Surrogate-model predictions

bixbyite indium oxide, C incorporated on the In sublattice next to a N interstitial defect; ML-predicted HSE (remark: shallow levels aren't counted); transition level (+4/+3) above Ev: 0.31 eV
hexagonal gallium nitride, La incorporated on the Ga sublattice next to a Ga-site vacancy; ML-estimated HSE (remark: shallow levels aren't counted); donor level (+1/0) above Ev: 0.93 eV
diamond-cubic germanium, substitutional Ba atom next to a substitutional Te atom; ML-estimated HSE; binding energy (energy cost of separating the pair) for Ba_Ge^{0} + Te_Ge^{+2} -> (Ba_Ge–Te_Ge)^{+2}: 0.96 eV
monoclinic gallium oxide, Be incorporated on the Ga sublattice next to a N interstitial defect; ML-HSE; binding energy (energy cost of separating the pair) for Be_Ga^{+1} + N_i^{+2} -> (Be_Ga–N_i)^{+3}: 1.29 eV
HfZrO4 [Pc], Li on Hf's site next to interstitial N, an ordered alloy; estimated HSE; binding energy (energy cost of separating the pair) for neutral defects: 4.64 eV
polar orthorhombic hafnium oxide [Pca21], Hf-on-O antisite defect next to Si incorporated on the Hf sublattice; ML-HSE; binding energy (energy cost of separating the pair) for Fermi level at the host's own trapped hole's level: 1.83 eV
θ-Al2O3 [C2/m], Na on Al's site next to Se on O's site; ML-HSE; binding energy (energy cost of separating the pair) for Na_Al^{+1} + Se_O^{+3} -> (Na_Al–Se_O)^{+4}: 4.96 eV
monoclinic zirconia [P21/c], As incorporated on the O sublattice next to Ga incorporated on the Zr sublattice; ML-estimated HSE (remark: shallow levels aren't counted); transition level (+6/+4) above Ev: 0.84 eV
Y2O3 [Ia-3], Pt migration by the interstitial mechanism, bixbyite, charge +1; surrogate r²SCAN; migration barrier: 1.2 eV
zincblende zinc sulfide, La–vacancy pair moving on the Zn sublattice, singly negative; ML-predicted r²SCAN; migration barrier: 1.74 eV
diamond (carbon), substitutional Pd atom next to a substitutional Sn atom; ML-predicted HSE; binding energy (energy cost of separating the pair) for neutral defects: 0.82 eV
IGZO [P2/m], Ga-site vacancy next to a native Zn interstitial, ordered alloy structure; estimated HSE; binding energy (energy cost of separating the pair) for V_Ga^{0} + Zn_i^{+3} -> (V_Ga–Zn_i)^{+3}: 2.15 eV
α-quartz silica, migration of the Hf interstitial, singly positive; ML-HSE; migration barrier: 0.88 eV
molybdenite (molybdenum disulfide) [P63/mmc], Ta incorporated on the Mo sublattice next to Ta incorporated on the Mo sublattice; ML-estimated HSE; binding energy (energy cost of separating the pair) for Ta_Mo^{-1} + Ta_Mo^{-1} + h⁺ -> (Ta_Mo–Ta_Mo)^{-1}: -0.18 eV
zincblende silicon carbide, Be incorporated on the C sublattice next to Ge incorporated on the Si sublattice; ML-HSE (remark: shallow levels aren't counted); double acceptor level (-1/-2) above Ev: 1.61 eV
diamond cubic silicon [Fd-3m], Mn interstitial defect next to a native Si interstitial; ML-predicted HSE; binding energy (energy cost of separating the pair) for Mn_i^{0} + Si_i^{0} -> (Mn_i–Si_i)^{0}: 2.36 eV
tetragonal strontium titanate [I4/mcm], Cl incorporated on the O sublattice next to Li incorporated on the Ti sublattice; ML-HSE; binding energy (energy cost of separating the pair) for Cl_O^{+1} + Li_Ti^{-1} + h⁺ -> (Cl_O–Li_Ti)^{+1}: 0.87 eV
rhombohedral LaAlO3 [R-3c], Ba on La's site next to interstitial F; ML-predicted HSE (remark: shallow levels aren't counted); double acceptor level (-1/-2) above Ev: 1.14 eV
bixbyite scandium oxide, migration of the Zr interstitial, net charge +4; ML-estimated HSE; migration barrier: 2.32 eV
rutile titanium dioxide, migration of the I interstitial, singly negative; surrogate HSE; migration barrier: 1.39 eV
β-silicon nitride, Hf incorporated on the Si sublattice next to Y incorporated on the Si sublattice; ML-HSE (remark: shallow levels aren't counted); donor level (+1/0) above Ev: 0.31 eV
B4 zinc oxide, Sr incorporated on the Zn sublattice next to Ti incorporated on the Zn sublattice; ML-estimated HSE; binding energy (energy cost of separating the pair) for neutral defects: 0.06 eV
zincblende gallium phosphide, migration of the Si interstitial, doubly positive; surrogate r²SCAN; migration barrier: 1.19 eV
zincblende Si0.5Ge0.5 [F-43m], As incorporated on the Si sublattice next to Ta incorporated on the Si sublattice, ordered alloy structure; estimated HSE; binding energy (energy cost of separating the pair) for As_Si^{+1} + Ta_Si^{-1} -> (As_Si–Ta_Si)^{0}: 0.37 eV
zincblende gallium arsenide [F-43m], N interstitial defect next to an O interstitial defect; estimated HSE (remark: shallow levels aren't counted); acceptor level (0/-1) below Ec: 0.63 eV
hexagonal lanthanum oxide, Ga–vacancy pair moving on the O sublattice, singly negative; surrogate r²SCAN; migration barrier: 2.59 eV
h-BN [P63/mmc], In on B's site next to interstitial C; ML-HSE; binding energy (energy cost of separating the pair) for In_B^{0} + C_i^{-1} -> (In_B–C_i)^{-1}: 1.32 eV
2H-aluminum nitride, Ba incorporated on the Al sublattice next to Nb incorporated on the Al sublattice; ML-HSE; binding energy (energy cost of separating the pair) for Ba_Al^{+1} + Nb_Al^{+2} -> (Ba_Al–Nb_Al)^{+3}: -0.28 eV
fluorite calcium fluoride, C incorporated on the Ca sublattice next to Cu incorporated on the Ca sublattice; surrogate HSE; binding energy (energy cost of separating the pair) for C_Ca^{+2} + Cu_Ca^{0} -> (C_Ca–Cu_Ca)^{+2}: 0.96 eV
ZrSiO4 [I41/amd], C on Si's site next to F on O's site; ML-predicted HSE; binding energy (energy cost of separating the pair) for C_Si^{-2} + F_O^{-1} -> (C_Si–F_O)^{-3}: 0.8 eV
alpha-quartz germanium dioxide, Mg incorporated on the Ge sublattice next to a F interstitial defect; ML-predicted HSE; binding energy (energy cost of separating the pair) for Fermi energy at the conduction band edge: -1.03 eV
wurtzite beryllium oxide, Cu interstitial defect next to a Li interstitial defect; ML-HSE (remark: shallow levels aren't counted); double acceptor level (-1/-2) above Ev: 9.05 eV